Q: What does ML-r²SCAN with HSE06 band edges give for a Co-on-Bi substitution (Co_{Bi}) in Bi2BaO6 [P-31m] (remark: further charges may be stable)?
A: The acceptor level (0/-) above E_v is 2.11 eV.

Task: estimate the ML-r²SCAN+rVV10 result for Cu3Nb3Cs6Se8S4 [C2/c].
Answer: effective mass (holes) 5.0 m0